Estimates, from a fitted model

# ML-estimated fundamental band gap [eV]; ML-estimated Young's modulus [GPa]; ML-estimated bulk modulus K [GPa]; ML-estimated thermal conductivity k [W/(cm K)]
Cd3TeSe2 = 1.47 42.2 49 0.0299
Na0.1Ni0.9O = 3.64 210 180 0.111
Mn3In4Se6O6 = 1.26 69 71 0.0204
Cs2.85Na0.15As7 = 1.43 16.7 13 0.0062
Mo0.69Si0.31S0.3Se1.7 = 1.42 65 42 0.0455
LiYGeS4 = 3.03 58 46 0.0178
EuCu2CaO4 = 1.73 126 110 0.0401
CaBe2Sb2 = 0.69 77 57 0.073
Na0.75Ag0.25AlO2 = 4.27 85 80 0.0300
Si6Te10Ag = 0.97 32.7 27 0.0105
Dy4Te3Se4 (space group C2/m) = 0.99 61 50 0.0158
AgAl0.21Ga0.79O2 = 2.58 139 170 0.0432
La3InCuSe7 = 1.82 67 53 0.0077
TlCa2GaS2O7 = 4.10 71 56 0.0140
KTiInS4 = 1.90 31.2 23 0.0114
Pr2CdTe4 = 1.11 45.5 43 0.0089